{"compound": "(001)-oriented monoclinic As₂MgS₄ surface", "space_group": "C2/m", "method": "ML-r²SCAN", "E_vac − E_VBM [eV]": 5.84}
{"compound": "rhombohedral Fe₂O₃ (ferric oxide)", "space_group": "R3̄c", "system": "(0001)-oriented surface", "method": "ML-r2SCAN+rVV10", "E_vac − E_VBM [eV]": 5.20}
{"compound": "Ba2Bi2O7", "space_group": "P3121", "system": "(10-10) surface", "method": "ML-r²SCAN", "E_vac − E_VBM [eV]": 5.36}
{"compound": "orthorhombic magnesium cadmium telluride (MgCd₂Te₃)", "space_group": "Imm2", "system": "(110)-oriented surface", "method": "ML-r²SCAN", "E_vac − E_VBM [eV]": 5.82}
{"compound": "monoclinic KGeBr₃ (potassium germanium bromide)", "space_group": "P2₁/m", "system": "(001)-oriented surface", "method": "ML-r2SCAN+rVV10", "E_vac − E_VBM [eV]": 6.26}
{"compound": "(110)-oriented monoclinic As₂MgO₆ surface", "space_group": "C2/c", "method": "ML-r²SCAN", "E_vac − E_VBM [eV]": 8.21}
{"compound": "(100)-oriented orthorhombic zirconium(IV) nitride surface", "method": "ML-r2SCAN+rVV10", "E_vac − E_VBM [eV]": 5.65}
{"compound": "(201)-oriented monoclinic O₁₆SiSn₂Zr₅ surface", "space_group": "P2₁", "method": "ML-r²SCAN", "E_vac − E_VBM [eV]": 7.03}
{"compound": "rhombohedral NaSbF₆ (sodium hexafluoroantimonate)", "space_group": "R3̄", "system": "(011̄2)-oriented surface", "method": "ML-r²SCAN", "E_vac − E_VBM [eV]": 10.27}
{"compound": "(011)-oriented orthorhombic AsO₅Sr₃ surface", "space_group": "Pnma", "method": "ML-r²SCAN", "E_vac − E_VBM [eV]": 3.38}
{"compound": "(210)-oriented monoclinic AgBi₂HfS₇Tl surface", "space_group": "P2₁/c", "method": "ML-r²SCAN", "E_vac − E_VBM [eV]": 5.41}
{"compound": "orthorhombic lithium gallium niobium oxide (Li₂GaNbO₄)", "space_group": "Pmma", "system": "(011)-oriented surface", "method": "ML-r²SCAN", "E_vac − E_VBM [eV]": 3.41}
{"compound": "(210)-oriented orthorhombic CaO₆SnTe surface", "space_group": "Pna2₁", "method": "ML-r²SCAN", "E_vac − E_VBM [eV]": 6.61}
{"compound": "Mg9P16Se25", "space_group": "C2/m", "system": "(11-1) surface", "method": "ML-r2SCAN+U", "E_vac − E_VBM [eV]": 5.45}
{"compound": "monoclinic cesium cadmium sulfide (Cs₂Cd₃S₄)", "space_group": "C2/c", "system": "(010)-oriented surface", "method": "ML-r²SCAN", "E_vac − E_VBM [eV]": 4.81}
{"compound": "AgYBr4", "space_group": "Cmmm", "system": "(100) surface", "method": "ML-r²SCAN", "E_vac − E_VBM [eV]": 6.49}